rhombohedral Al3O3(PO4) [R3m] by an ML model of an optimally tuned hybrid -> estimated band-gap energy 9.41 eV